# Neural-network predictions for possibly hypothetical materials (not first-principles results)

formula	space group	case	functional	remark	ionization potential [eV]
AlVO4	I-4	(100) surface, from the bulk band edges	ML-r2SCAN meta-GGA	-	9.02
ZnCrO4	Pnma	(100) surface, from the bulk band edges	ML-r2SCAN meta-GGA	-	8.32
Na4FeAl3O8	No. 1	(100) surface, from the bulk band edges	ML-r2SCAN+U	-	5.60
BaBi2Se4	Cmcm	(010) surface, from the bulk band edges	ML-HSE06 hybrid DFT	-	5.59
CaScS2Br	No. 129	(001) surface, from the bulk band edges	ML-HSE06 hybrid DFT	-	6.68
Ag2MgSiO4	No. 7	(010) surface, from the bulk band edges	ML-HSE06 hybrid DFT	-	6.78
Mg7Zn7InPd9F49	No. 58	(110) surface, from the bulk band edges	ML-HSE06 hybrid DFT	-	8.33
YTaPd2Sn2	No. 31	(110) surface, from the bulk band edges	ML-HSE06 hybrid DFT	-	4.21
V6O7	No. 148	(11-20) surface, from the bulk band edges	ML-r2SCAN meta-GGA	-	3.64
NiMnF6	No. 148	(10-10) surface, from the bulk band edges	ML-r2SCAN+U	-	9.86
CrO3 (chromic anhydride)	No. 129	(001) surface, from the bulk band edges	ML-r2SCAN meta-GGA	-	8.30
Ba2ZrTiO6	No. 225	(331) surface, from the bulk band edges	ML-r2SCAN meta-GGA	-	6.17
Ba21Sr3Sn7GeTe32	No. 4	(001) surface, from the bulk band edges	ML-r2SCAN+rVV10	-	4.13
Ba4Cd(CN2)4F2	No. 14	(110) surface, from the bulk band edges	ML-r2SCAN meta-GGA	-	5.04
La2MoO6	No. 19	(100) surface, from the bulk band edges	ML-r2SCAN meta-GGA	-	5.99
NdBrF2	No. 166	(12-32) surface, from the bulk band edges	ML-r2SCAN meta-GGA	4f levels left out	7.59
antifluorite dipotassium telluride	-	(331) surface, from the bulk band edges	ML-HSE06 hybrid DFT	-	4.48
Ra2PoF2	No. 139	(001) surface, from the bulk band edges	ML-r2SCAN meta-GGA	-	5.29
KZnP	P63/mmc	(20-21) surface, from the bulk band edges	ML-r2SCAN+rVV10	-	3.46
Ba3SrRu2O9	No. 15	(010) surface, from the bulk band edges	ML-r2SCAN meta-GGA	-	2.97
BeSb2	Pna21	(100) surface, from the bulk band edges	ML-r2SCAN+rVV10	-	4.61
Sn2BrF3	No. 63	(010) surface, from the bulk band edges	ML-HSE06 hybrid DFT	-	6.50
Ba2Ca4Ta6O21	No. 36	(010) surface, from the bulk band edges	ML-r2SCAN meta-GGA	-	6.71
C5H7Cl3N2O	P21/c	(010) surface, from the bulk band edges	ML-r2SCAN+rVV10	-	6.31